These calculated values have been blurred a little, so none is exact.

The entry for interstitial S diffusion in cubic Sc$_{2}$O$_{3}$ (No. 206, bixbyite, doubly negative) (remark: In r2SCAN a form with the displaced host atom further from the guest, or the host further rearranged, lies up to 1.1 eV below the lowest compact form) records the approximate DFT-r2SCAN 3D migration barrier as about 2.03 eV.
Approximate DFT-HSE06 predicts the 3D migration barrier for interstitial Br diffusion in GaAs (singly negative) to be 1.27 eV.
Entry for vacancy-mediated Ga diffusion on the Ge sublattice in tetragonal GeO$_{2}$ (No. 136, rutile, net charge -5) (remark: The guest and the vacancy have formal charges of one sign, so they may repel, and be kept together only by the definition): approximate DFT-r2SCAN E$_{m}$ along [1 $\bar{1}$ 0] = about 2.72 eV.
Using approximate DFT-HSE06, we find that the 3D migration barrier for vacancy-mediated N diffusion on the O sublattice in MgO (singly positive) is 2.36 eV.
The entry for La migration by the interstitial mechanism in HfZrO4 (Pc, ordered ferroelectric, charge +3) (remark: r2SCAN's barrier changed by -0.43 eV from the smaller supercell to the larger, so it may not be converged in the cell's size; In r2SCAN a form with the displaced host atom further from the guest, or the host further rearranged, lies up to 0.4 eV below the lowest compact form; The r2SCAN search in 96 sites also met a path whose top is at only about 2.9 eV; The lowest form's or the saddle's largest moves, in the smaller cell and then in HSE06, add up to over 0.8 Å, so HSE06's value is less sure) records the approximate DFT-r2SCAN E$_{m}$ along [0 0 1] as 3.67 eV.
This section concerns S migration by the interstitial mechanism in La2O3 (P-3m1, hexagonal, charge -2) (remark: In r2SCAN a form with the displaced host atom further from the guest, or the host further rearranged, lies up to 1.2 eV below the lowest compact form; The lowest form's or the saddle's largest moves, in the smaller cell and then in HSE06, add up to over 0.8 Å, so HSE06's value is less sure), whose (0 0 1) in-plane migration barrier in approximate DFT-r2SCAN is 0.92 eV.
Going by approximate DFT-r2SCAN, the 3D migration barrier for vacancy-mediated Zn diffusion on the B sublattice in cubic BAs (No. 216, zinc-blende, net charge -4) (remark: The guest and the vacancy have formal charges of one sign, so they may repel, and be kept together only by the definition; In r2SCAN a form with the empty site further from the guest, or the host further rearranged, lies up to 0.2 eV below the lowest compact form; The r2SCAN search in 216 sites also met a path whose top is at only about 3.1 eV) should be 4.0 eV.
